| Formula | Space group | System | Functional | Remark | Result |
|---|---|---|---|---|---|
| tetragonal InMg₂AgSe₄ | I4̄2m, #121 | Mg on the Ag site, growth conditions most conducive to defect formation | ML-r²SCAN+rVV10 with HSE06 band edges | further charges may be stable | defect formation energy at mid-gap 0.0 eV |
| orthorhombic SbO₅As | P2₁2₁2₁, #19 | Ge at the As position, growth conditions most conducive to defect formation | ML-r²SCAN with HSE06 band edges | further charges may be stable | defect formation energy at mid-gap 1.7 eV |
| orthorhombic MoWS₄ | Cmm2, #35 | Ti at the Mo position, growth conditions most conducive to defect formation | ML-r²SCAN+rVV10 with HSE06 band edges | further charges may be stable | defect formation energy at mid-gap 0.4 eV |
| monoclinic NpRh₂K₂S₆ | C2/m, #12 | F at the S position, growth conditions most conducive to defect formation | ML-r²SCAN with HSE06 band edges | further charges may be stable | defect formation energy at mid-gap 1.5 eV |
| trigonal Ga₂HgS₂ | P3m1, #156 | S self-interstitial, growth conditions most conducive to defect formation | ML-r²SCAN+rVV10 with HSE06 band edges | further charges may be stable | defect formation energy at mid-gap 1.5 eV |
| tetragonal Mg₅Te₄S | I4̄m2, #119 | N at the S position, growth conditions most conducive to defect formation | ML-r²SCAN+rVV10 with HSE06 band edges | further charges may be stable | defect formation energy at mid-gap 1.1 eV |
| rhombohedral strontium fluorotitanate (SrTiF₆) | R3̄m, #166 | F vacancy, growth conditions most conducive to defect formation | ML-r²SCAN with HSE06 band edges | further charges may be stable | defect formation energy at mid-gap -1.5 eV |
| hexagonal Ta₂MgN₃ | P6₃/mcm, #193 | Ni in an interstitial position | an ML model of the study of a defect (r²SCAN, against HSE06's band edges) | further charges may be stable | ΔH_f of the defect at E_F = E_VBM + E_g/2 in its most favorable growth limit 7.5 eV |